Output of a DFT surrogate for materials that may not exist.

Formula & Theory & Result \\
\hline
PbF2(110)/Ca2BeSb2(011) (Ibam) interface & ML-r2SCAN+rVV10 with HSE06 band edges & valence band offset (PbF2 relative to Ca2BeSb2) -4.23 eV \\
YOF(0001)/CuInTe2(001) interface & ML-r2SCAN+rVV10 with HSE06 band edges & valence band offset (YOF relative to CuInTe2) -1.98 eV \\
R-3c InF3(10-14) on Fm-3m SnTe(110) & ML-r2SCAN+rVV10 with HSE06 band edges & valence band offset (InF3 relative to SnTe) -5.98 eV \\
Fd-3m Lu2Ti2O7(110) on P21/m TiS3(001) & ML-r2SCAN+rVV10 with HSE06 band edges & valence band offset (Lu2Ti2O7 relative to TiS3) -1.08 eV \\